A fitted model's guesses for real and hypothetical materials (not simulated directly):

* Mg2Au7CdSb2 (space group No. 65): ML-r2SCAN interband ε2 (1.5 eV) 27.7
* Y9Fe4Si3Ag3Se27 (space group Ima2): ML-r2SCAN largest longitudinal e 0.97 C/m²
* C5H6AgBrN4O6 (space group No. 2): ML-r²SCAN+rVV10 distance to the next valence band 0.045 eV
* Ta2RuPt (space group I4/mmm): ML-r2SCAN states at Fermi level with spin-orbit coupling 0.71 per eV per atom
* Ti2VAg (space group No. 123): ML-r2SCAN width of hyperbolic range 0.000 eV
* Cu2HgGeSeS3 (space group No. 31): ML-r2SCAN density 5.82 g/cm³
* Cu5Ti (space group No. 38): ML-r2SCAN permittivity at 633 nm (ε2) 22.2
* Ir2GeTe (space group No. 26): ML-r²SCAN+rVV10 mean sound speed 2.45 km/s